Rough figures, taken from calculations and perturbed at random

Compound	Space group	Case	Theory	Remark	Result
wurtzite AlN	P63mc	Hf on Al's site	approximate hybrid DFT (HSE06)	-	trap level E_t − E_v (+1/0) 4.98 eV
monoclinic HfO₂	P2₁/c, No. 14	hydrogen–barium complex (Hᵢ–Ba_{Hf})	approximate hybrid DFT (HSE06)	the host may rearrange around Ba_Hf(0)	association energy for neutral defects (positive means attraction) 4.8 eV
4H-SiC	-	nitrogen–fluorine complex (N_{C}–F_{C})	approximate hybrid DFT (HSE06)	-	trap level E_t − E_v (+2/0) 2.74 eV
β-Si₃N₄	P6₃/m, No. 176	magnesium–carbon complex (Mg_{Si}–C_{Si})	approximate hybrid DFT (HSE06)	-	trap level E_t − E_v (0/-1) 1.62 eV
wurtzite GaN	P6₃mc, No. 186	iron–carbon complex (Fe_{Ga}–C_{N})	approximate hybrid DFT (HSE06)	-	trap level E_t − E_v (0/-1) 1.67 eV
sinoite (Si₂N₂O)	-	vacancy–oxygen complex (V_{Si}–O_{N})	approximate hybrid DFT (HSE06)	O_N–v_Si can rearrange into a lower defect	trap depth E_c − E_t (+1/0) 5.52 eV
HfZrO4	Pc	Ag migration by the interstitial mechanism, ordered ferroelectric, charge +1	approximate hybrid DFT (HSE06)	-	migration barrier E_m in the [1 0 0] direction 1.2 eV
baddeleyite (ZrO₂)	-	vacancy–niobium complex (V_{O}–Nb_{Zr})	approximate hybrid DFT (HSE06)	-	trap level E_t − E_v (+2/+1) 3.45 eV
Sc2O3	Ia-3	vanadium migration by the interstitial mechanism, bixbyite, charge +2, unpaired electrons: 3	approximate DFT (r2SCAN)	-	three-dimensional migration energy 2.15 eV
zinc-blende GaAs	F-43m	Mg on Ga's site next to Si on As's site	approximate hybrid DFT (HSE06)	-	trap depth E_c − E_t (0/-1) 1.45 eV
cubic BAs	F-43m, No. 216	vacancy–carbon complex (V_{As}–C_{As})	approximate hybrid DFT (HSE06)	C_As–v_As(-1) can rearrange into a lower defect; v_As(-1) can rearrange into a lower defect	association energy for Fermi level at the conduction band minimum (positive means attraction) -0.2 eV
quartz-type GeO₂	-	vacancy–fluorine complex (V_{O}–F_{O})	approximate hybrid DFT (HSE06)	F_O–v_O(+3) may not be converged	association energy for Fermi level at the host's own trapped hole's level (positive means attraction) -0.32 eV
α-Al2O3	R-3c	Ca on Al's site next to Y on Al's site	approximate hybrid DFT (HSE06)	-	association energy for (Ca_{Al}–Y_{Al}) (q = -1) formed from Ca_{Al} (q = -1) + Y_{Al} (q = 0) (positive means attraction) -0.12 eV
α-CaF₂	-	vacancy–vacancy complex (V_{F}–V_{Ca})	approximate hybrid DFT (HSE06)	-	trap level E_t − E_v (0/-1) 1.53 eV
3C-GaP	-	hydrogen–zinc complex (Hᵢ–Zn_{Ga})	approximate hybrid DFT (HSE06)	-	trap depth E_c − E_t (0/-2) 0.22 eV
wurtzite ZnO	-	vacancy–silver complex (V_{O}–Ag_{Zn})	approximate hybrid DFT (HSE06)	-	association energy for (Ag_{Zn}–V_{O}) (q = +2) formed from Ag_{Zn} (q = 0) + V_{O} (q = +2) (positive means attraction) 0.86 eV
zinc-blende GaSb	F-43m	Be on Ga's site next to Si on Sb's site	approximate hybrid DFT (HSE06)	-	association energy for Fermi level at the valence band maximum (positive means attraction) -0.45 eV
diamond cubic Si	-	fluorine–selenium complex (Fᵢ–Se_{Si})	approximate hybrid DFT (HSE06)	-	association energy for Fermi level at the conduction band minimum (positive means attraction) 0.83 eV
2H-MoS₂	-	oxygen–nitrogen complex (O_{S}–N_{S})	approximate hybrid DFT (HSE06)	N_S–O_S(0) has its parts in two layers	association energy for neutral defects (positive means attraction) -0.05 eV
zinc-blende ZnS	F-43m, No. 216	Ruᵢ migration, q = 0, unpaired electrons: 2	approximate hybrid DFT (HSE06)	-	three-dimensional migration energy 0.72 eV
ZB InP	-	vacancy–selenium complex (V_{In}–Se_{P})	approximate hybrid DFT (HSE06)	Se_P–v_In can rearrange into a lower defect; v_In can rearrange into a lower defect	association energy for (Se_{P}–V_{In}) (q = -2) formed from Se_{P} (q = +1) + V_{In} (q = -3) (positive means attraction) 1.19 eV
Ge-I	-	phosphorus–boron complex (P_{Ge}–B_{Ge})	approximate hybrid DFT (HSE06)	-	association energy for (B_{Ge}–P_{Ge}) (q = 0) formed from B_{Ge} (q = -1) + P_{Ge} (q = +1) (positive means attraction) 0.13 eV
zinc-blende CdTe	F-43m, No. 216	phosphorus–silver complex (P_{Te}–Ag_{Cd})	approximate hybrid DFT (HSE06)	-	association energy for (Ag_{Cd}–P_{Te}) (q = -1) formed from Ag_{Cd} (q = 0) + P_{Te} (q = -1) (positive means attraction) 0.06 eV
zinc-blende ZnSe	-	indium–aluminum complex (In_{Zn}–Al_{Zn})	approximate hybrid DFT (HSE06)	-	association energy for Fermi level in the middle of the gap (positive means attraction) -0.3 eV
bixbyite In₂O₃	Ia-3, No. 206	vacancy–hafnium complex (V_{In}–Hf_{In})	approximate hybrid DFT (HSE06)	the host may rearrange around Hf_In–v_In(+1)	association energy for Fermi level in the middle of the gap (positive means attraction) 0.59 eV
WSe2	P63/mmc	N migration by the vacancy mechanism, bulk 2H, on Se's site, paired with a vacancy of Se, charge +1	approximate hybrid DFT (HSE06)	-	ΔE_m for migration in the (0 0 1) plane 3.46 eV
wurtzite BeO	-	vacancy–fluorine complex (V_{O}–F_{O})	approximate hybrid DFT (HSE06)	-	trap level E_t − E_v (+1/0) 7.24 eV
α-quartz SiO₂	P3₂21, No. 154	Znᵢ migration, q = 0	approximate hybrid DFT (HSE06)	-	migration barrier E_m in the [0 0 1] direction 0.18 eV
zinc-blende SiGe	F-43m	Ge vacancy, an ordered alloy	approximate hybrid DFT (HSE06)	v_Ge(+1) can rearrange into a lower defect; v_Ge(0) can rearrange into a lower defect; at or just beyond a band edge in HSE06	trap level E_t − E_v (+1/0) -0.1 eV
bulk 2H-WS₂	P6₃/mmc, No. 194	Znᵢ migration, q = +2	approximate DFT (r2SCAN)	-	ΔE_m for migration in the (0 0 1) plane 0.54 eV
monoclinic Ga₂O₃	-	lithium–indium complex (Liᵢ–In_{Ga})	approximate hybrid DFT (HSE06)	-	association energy for neutral defects (positive means attraction) -0.41 eV
rock-salt TaC	Fm-3m, No. 225	vacancy-assisted diffusion of substitutional zirconium on tantalum sites	approximate DFT (r2SCAN)	-	three-dimensional migration energy 5.18 eV